{"formula": "Ag₃NbS₄", "sg": "P4̄3m", "case": "Sc(Ag)", "xc": "ML-HSE06", "remark": "further charges may be stable", "transition level above valence band (+1/0) [eV]": 1.06}
{"formula": "y-yttrium disilicate", "case": "vanadium substitutional on yttrium", "xc": "ML-r2SCAN with HSE06 band edges", "remark": "further charges may be stable", "transition level above valence band (+1/0) [eV]": 2.28}
{"formula": "Ag2InAlTe4", "sg": "I-4", "case": "Mn on Ag's site", "xc": "ML-HSE06", "remark": "further charges may be stable", "transition level above valence band (+1/0) [eV]": 1.45}
{"formula": "ThNBr", "sg": "P4/nmm", "case": "interstitial N", "xc": "ML-r2SCAN+rVV10 with HSE06 band edges", "remark": "further charges may be stable", "transition level above valence band (+1/0) [eV]": 1.34}
{"formula": "NaSrMnH₆", "sg": "F4̄3m", "case": "Co(Mn)", "xc": "ML-DD-RSH-CAM", "remark": "further charges may be stable", "transition level above valence band (+1/0) [eV]": 2.01}
{"formula": "ordered Hg₀.₅Cd₀.₅Se₀.₅S₀.₅", "sg": "R3m", "case": "In(Cd)", "xc": "ML-DD-RSH-CAM", "remark": "further charges may be stable", "transition level above valence band (+1/0) [eV]": 0.95}
{"formula": "tungsten trioxide (WO₃)", "sg": "P2₁/c", "case": "N(O)", "xc": "ML-r2SCAN with HSE06 band edges", "remark": "further charges may be stable", "transition level above valence band (+1/0) [eV]": 1.22}
{"formula": "Nb₂Ir₂GaSb", "sg": "I4̄2d", "case": "Te(Sb)", "xc": "ML-r2SCAN with HSE06 band edges", "remark": "further charges may be stable", "transition level above valence band (+1/0) [eV]": 0.98}
{"formula": "magnesium metaphosphate (MgP₂O₆)", "sg": "C2/c", "case": "Sc(O)", "xc": "ML-r2SCAN with HSE06 band edges", "remark": "further charges may be stable", "transition level above valence band (+1/0) [eV]": 4.18}
{"formula": "copper cadmium germanium sulfide (Cu₂CdGeS₄)", "sg": "Pmn2₁", "case": "Mg(Cu)", "xc": "ML-r2SCAN with HSE06 band edges", "remark": "further charges may be stable", "transition level above valence band (+1/0) [eV]": 1.64}
{"formula": "ordered MgSe₀.₂Te₀.₈", "sg": "R3m", "case": "Te(Mg)", "xc": "ML-r2SCAN+rVV10 with HSE06 band edges", "remark": "further charges may be stable", "transition level above valence band (+1/0) [eV]": 0.70}
{"formula": "yttrium arsenide (YAs)", "sg": "P6₃mc", "case": "Asᵢ", "xc": "ML-HSE06", "remark": "further charges may be stable", "transition level above valence band (+1/0) [eV]": 0.31}
{"formula": "Pb₃ZrTi₂O₉", "sg": "Pmm2", "case": "Ni(Zr)", "xc": "ML-r2SCAN with HSE06 band edges", "remark": "further charges may be stable", "transition level above valence band (+1/0) [eV]": 0.21}
{"formula": "Li₃Al₃Ga₃NO₉", "sg": "I4̄2d", "case": "V(Al)", "xc": "ML-r2SCAN with HSE06 band edges", "remark": "further charges may be stable", "transition level above valence band (+1/0) [eV]": 1.49}
{"formula": "Sn2AgBiN4", "sg": "Fmm2", "case": "Bi on Sn's site", "xc": "ML-r2SCAN with HSE06 band edges", "remark": "further charges may be stable", "transition level above valence band (+1/0) [eV]": 0.65}
{"formula": "ordered Zn₀.₅Cd₀.₅Te", "sg": "Pmc2₁", "case": "Te(Cd)", "xc": "ML-r2SCAN+rVV10 with HSE06 band edges", "remark": "further charges may be stable", "transition level above valence band (+1/0) [eV]": 0.36}
{"formula": "ordered AgIn₀.₅Al₀.₅Se₂", "sg": "I4̄", "case": "substitutional holmium impurity at the silver site", "xc": "ML-HSE06", "remark": "further charges may be stable; 4f levels left out", "transition level above valence band (+1/0) [eV]": 1.55}
{"formula": "ordered CdSiAs₀.₅P₁.₅", "sg": "C2", "case": "Nb(Si)", "xc": "ML-r2SCAN with HSE06 band edges", "remark": "further charges may be stable", "transition level above valence band (+1/0) [eV]": 0.75}
{"formula": "HoSe2", "sg": "C2/m", "case": "Si on Se's site", "xc": "ML-HSE06", "remark": "further charges may be stable; 4f levels left out", "transition level above valence band (+1/0) [eV]": 0.60}
{"formula": "aluminum niobate (AlNbO₄)", "sg": "P2/c", "case": "Oᵢ", "xc": "ML-HSE06", "remark": "further charges may be stable", "transition level above valence band (+1/0) [eV]": 1.25}
{"formula": "Cu₄SiP₈", "sg": "I4₁/a", "case": "O(P)", "xc": "ML-HSE06", "remark": "further charges may be stable", "transition level above valence band (+1/0) [eV]": 0.93}
{"formula": "lanthanum chloride (LaCl₃)", "sg": "P6₃/m", "case": "O(Cl)", "xc": "ML-HSE06", "remark": "further charges may be stable", "transition level above valence band (+1/0) [eV]": 1.43}
{"formula": "K₂UGeO₆", "sg": "P4₂/m", "case": "V(O)", "xc": "ML-r2SCAN with HSE06 band edges", "remark": "further charges may be stable", "transition level above valence band (+1/0) [eV]": 2.98}
{"formula": "Ag2Ti4O9", "sg": "P-1", "case": "Sr on Ag's site", "xc": "ML-r2SCAN with HSE06 band edges", "remark": "further charges may be stable", "transition level above valence band (+1/0) [eV]": 2.76}
{"formula": "BaTeS₂", "sg": "Pm", "case": "F(S)", "xc": "ML-HSE06", "remark": "further charges may be stable", "transition level above valence band (+1/0) [eV]": 0.78}
{"formula": "cadmium sulfide (CdS)", "sg": "F4̄3m", "case": "F(S)", "xc": "ML-r2SCAN with HSE06 band edges", "remark": "further charges may be stable", "transition level above valence band (+1/0) [eV]": 2.06}
{"formula": "Zn₂Ge₂AsN₃", "sg": "C2", "case": "V(Zn)", "xc": "ML-DD-RSH-CAM", "remark": "further charges may be stable", "transition level above valence band (+1/0) [eV]": 0.49}
{"formula": "Au₃InO₆", "sg": "C2/m", "case": "Oᵢ", "xc": "ML-HSE06", "remark": "further charges may be stable", "transition level above valence band (+1/0) [eV]": 0.55}
{"formula": "strontium thiocyanate (Sr(SCN)₂)", "sg": "C2/c", "case": "Br(S)", "xc": "ML-r2SCAN with HSE06 band edges", "remark": "further charges may be stable", "transition level above valence band (+1/0) [eV]": 1.78}
{"formula": "CaAgBiS₃", "sg": "P2₁/m", "case": "F(S)", "xc": "ML-r2SCAN+rVV10 with HSE06 band edges", "remark": "further charges may be stable", "transition level above valence band (+1/0) [eV]": 1.37}
{"formula": "AgZn₂GaO₄", "sg": "I4̄2m", "case": "Cl(O)", "xc": "ML-r2SCAN with HSE06 band edges", "remark": "further charges may be stable", "transition level above valence band (+1/0) [eV]": 1.61}
{"formula": "BaMgO₂", "sg": "Cmcm", "case": "Ca(O)", "xc": "ML-HSE06", "remark": "further charges may be stable", "transition level above valence band (+1/0) [eV]": 3.83}